Crystal, Symmetry, System, Theory, Remark, Result
IrSn₂/β-Ga₂O₃(100), -, -, ML-r2SCAN with HSE06 band edges, this method failed a lab check, Schottky barrier to the conduction band 0.62 eV
HfO₂, Pnma, Nb_Hf center, ML-hybrid DFT (HSE06), further charges may be stable, (+/0) thermodynamic transition level above the valence band edge 3.51 eV
RbPtUTe₃, Cmcm, -, ML-PBEsol + spin-orbit coupling, -, resistivity ρ at 300 K 148 μΩ-cm
Cr₂RuSi₂, Immm, -, "ML-r2SCAN, from the Fermi surface", -, directionally averaged Drude plasma energy 2.15 eV
amorphous Ga53Zn47 oxynitride with 26% N, -, -, ML-DFT (r2SCAN), a learned potential made the glass, ΔEf -1.62 eV/atom
amorphous Hf67Ni20Sn13 oxide, -, -, ML-r2SCAN+rVV10, a learned potential made the glass, modulus of elasticity 141 GPa
RaNiAs2O7, P21/c, -, ML-r2SCAN+U and HSE06, -, total (electronic + ionic) dielectric constant 8.3
Rh(111)/WS₂ monolayer junction, -, -, ML-r2SCAN+rVV10, -, unrelaxed work of adhesion 1.45 J/m²